1. Nb2Ge5 (P4/mbm), neutral Nb vacancy, Nb-rich: ML-DFT (r2SCAN) formation energy 1.74 eV
2. HoCuO2 (R-3m), neutral Ho vacancy, Ho-rich: ML-r2SCAN+rVV10 formation energy 11.55 eV
3. Sr2AlMoO6 (P21/c), neutral Sr vacancy, Sr-rich: ML-r2SCAN+U formation energy 5.49 eV
4. AlYbSrLiPSe2 (R-3m, no. 166), neutral selenium monovacancy, Se-rich: ML-DFT (r2SCAN) formation energy 5.06 eV
5. InSr4O6 (R-3c, no. 167), neutral oxygen monovacancy, O-rich: ML-DFT (r2SCAN) formation energy 0.05 eV
6. Rh2Ta (Immm, no. 71), neutral rhodium monovacancy, Rh-rich: ML-DFT (r2SCAN) formation energy 2.42 eV
7. YSmO3 (Ibca, no. 73), neutral samarium monovacancy, Sm-rich: ML-DFT (r2SCAN) formation energy 13.47 eV
8. C20H14F2 (P21/c, no. 14), neutral fluorine monovacancy, F-rich: ML-r2SCAN+rVV10 formation energy 4.18 eV
9. In4AsTe3 (I4/mmm), neutral Te vacancy, Te-rich: ML-r2SCAN+rVV10 formation energy 1.48 eV
10. Ba5Ge8O21 (C2/c, no. 15), neutral barium monovacancy, Ba-rich: ML-DFT (r2SCAN) formation energy 10.77 eV
11. V2RaO6 (C2/c, no. 15), neutral oxygen monovacancy, O-rich: ML-r2SCANh formation energy 3.94 eV
12. ScAgO2 (P63/mmc, no. 194), neutral silver monovacancy, Ag-rich: ML-DFT (r2SCAN) formation energy 1.73 eV
13. AlLuSe3 (Pnma, no. 62), neutral selenium monovacancy, Se-rich: ML-HSE06+D3 formation energy 3.52 eV
14. Bi8Ga6Cr2BaK3 (Pm, no. 6), neutral barium monovacancy, Ba-rich: ML-DFT (r2SCAN) formation energy 3.75 eV
15. CaCs2S2 (P21/c, no. 14), neutral sulfur monovacancy, S-rich: ML-r2SCAN+rVV10 formation energy 4.75 eV
16. Sn3Ge2Bi6Se6O12 (R-3m), neutral O vacancy, O-rich: ML-HSE06+D3 formation energy 2.79 eV